# A fitted model's guesses (not calculations)

| crystal | symmetry | case | functional | remark | result |
|---|---|---|---|---|---|
| Ga₁₁Se₈₉ glass | - | - | ML-r²SCAN+D3 | a learned potential made the glass | energy of formation -0.07 eV per atom |
| Cu₂WO₄ | P1̄, triclinic | (0 1 1̄)-oriented surface, from the bulk band edges | ML-DFT (r2SCAN) | - | VBM depth below vacuum 5.55 eV |
| Ca₃Y₂Sb₄ | Cc, monoclinic | Sb antisite on the Ca site | ML-r²SCAN+rVV10 with HSE06 band edges | further charges may be stable | ε(-1/0) − E_v 0.28 eV |
| Mn₄ZnSe₂O₃ | Pnma, orthorhombic | substitutional Te impurity at the O site | an ML model of the study of a defect (r²SCAN+rVV10, against HSE06's band edges, with one trapped carrier's self-interaction removed) | further charges may be stable | ΔE_f of the defect at midgap under optimal growth conditions for its formation 1.94 eV |
| bilayer CuS | - | - | ML-r²SCAN+rVV10 | this method failed a lab check | separation work 0.382 J/m2 |
| KTaO₃–KₓAg₁₋ₓNbO₃ (x = 0.5) heterointerface, pseudomorphic on LaScO₃(001) | - | - | an ML model of a dielectric-dependent hybrid + SOC | this method failed a lab check | E_c(K₀.₅Ag₀.₅NbO₃) - E_c(KTaO₃) -0.59 eV |
| tetragonal PbTiO₃(100)/anosovite-type Ta₃N₅(001) | - | - | ML-r²SCAN+rVV10 with HSE06 band edges | - | E_v(PbTiO₃) - E_v(Ta₃N₅) -0.79 eV |
| (Nb₂O₅)₀.₈₁(Al₂O₃)₀.₁₉ glass | - | - | ML-DFT (r2SCAN) | a learned potential made the glass | low-frequency dielectric constant 18.9 |
| Sc₄InN₃ | P6₃/mmc, hexagonal | (101̄3)-oriented surface | ML-DFT (r2SCAN) | - | surface formation energy 1.70 J/m2 |
| Hg₀.₃₇₅Zn₀.₅Cd₀.₁₂₅Te–Hg₀.₃₇₅Mg₀.₆₂₅S₀.₄₃₇₅Te₀.₅₆₂₅ heterointerface, pseudomorphic on Hg₀.₃₁₂₅Mg₀.₆₈₇₅Te(001) | - | - | ML-HSE06 + SOC | this method failed a lab check | E_c(Hg₀.₃₇₅Mg₀.₆₂₅S₀.₄₃₇₅Te₀.₅₆₂₅) - E_c(Hg₀.₃₇₅Zn₀.₅Cd₀.₁₂₅Te) 0.03 eV |
| largely disordered Tl in contact with amorphous Al₂O₃ | - | - | ML-DFT (r2SCAN) | a learned potential made the glass | work of separation with slabs frozen at the interface geometry 0.32 J/m2 |
| YCoIrB₂ | I4̄m2, tetragonal | - | ML-DFT (r2SCAN) | - | plasma energy ħω_p 4.42 eV |
| MgAl₂SiN₄ | I4̄2m, tetragonal | substitutional C impurity at the N site | ML-r²SCAN with HSE06 band edges | further charges may be stable | ε(0/+1) − E_v 0.91 eV |
| CaF₂ | Pbcn, orthorhombic | (1 1 0)-oriented surface, from the bulk band edges | ML-DFT (r2SCAN) | - | VBM depth below vacuum 8.25 eV |
| KAsS2 | Pna21 | - | ML-hybrid DFT (HSE06) | - | high-frequency relative permittivity 4.34 |
| Sr-terminated SrMoO₃(001) with a TiAl(101) overlayer | - | - | ML-r²SCAN+rVV10 | this method failed a lab check | work of interfacial separation per unit area 1.40 J/m2 |
| LaCr3Ga4Fe2H2O16 | C2 | - | ML-r²SCAN+U | - | E_f -2.15 eV per atom |
| Tl₂HfSnTe₄ | P2/m, monoclinic | - | ML-r²SCAN+rVV10 | - | plasma energy ħω_p 0.68 eV |
| L12 VPt₃ | - | (1 1 1)-oriented surface | ML-DFT (r2SCAN) | - | work function 5.20 eV |
| amorphous Si67Ge33 oxynitride with 43% N | - | - | ML-r²SCAN+rVV10 | a learned potential made the glass | elastic modulus 124 GPa |
| MgSiN₂ | R3̄m, rhombohedral | Mg antisite on the N site | ML-r²SCAN with HSE06 band edges | further charges may be stable | ε(-1/0) − E_v 3.60 eV |
| Nb₂Cr₄SnAsN₅ | P6̄m2, hexagonal | - | ML-DFT (r2SCAN) | - | plasma energy ħω_p 2.92 eV |
| AuGa2 on CdS(0001) | - | - | ML-DFT (r2SCAN) | - | γ_int 0.35 J/m2 |
| KInGa₂₄ | P3m1, trigonal | (112̄0)-oriented surface | ML-RPBE | - | DFT-RPBE adsorption energy E_ads of H 0.12 eV |
| La₂MgMnO₆ | C2/m, monoclinic | substitutional Co impurity at the Mn site | ML-r²SCAN with HSE06 band edges | further charges may be stable | ε(-1/0) − E_v 1.72 eV |
| Na₂BiPuO₆ | P2₁/c, monoclinic | - | ML-hybrid DFT (HSE06) | - | estimated energy gap 1.98 eV |
| Ba₂HgS₅ | Pnma, orthorhombic | Hg self-interstitial | ML-r²SCAN+rVV10 with HSE06 band edges | further charges may be stable | ε(0/+1) − E_v 1.23 eV |
| ordered Ba₂.₅Sr₀.₅PbGe₁.₅Sn₀.₅O₉ | P1, triclinic | - | ML-G0W0 with spin-orbit coupling | - | estimated energy gap 3.11 eV |
| amorphous As41Si13Se46 | - | - | ML-r²SCAN+D3 | a learned potential made the glass | estimated gap without tail states 1.78 eV |
| BeInSbSe | R3m, rhombohedral | - | ML-r²SCAN+rVV10 | - | shear modulus G 27.1 GPa |
| In₂CrCl₄ | I4/mmm, tetragonal | - | ML-r²SCAN+U | - | E_f -1.11 eV per atom |
| hexagonal SrAg₅(101̄0) on cubic GaP(100), lattice match 2 | - | - | ML-r²SCAN+rVV10 with HSE06 band edges | this method failed a lab check | E_c − E_F at the interface 1.27 eV |